Machine-learning estimates, not calculations

Crystal	Space group	Case	Functional	Remark	Result
4H-SiC	-	fluorine at a carbon site beside boron at a carbon site	ML-estimated HSE06	shallow levels aren't counted	energy of the +2/0 transition above the valence band top 1.41 eV
diamond cubic Si	Fd-3m	interstitial C next to interstitial Si	estimated HSE06	shallow levels aren't counted	ε(+1/0) − E_V 0.57 eV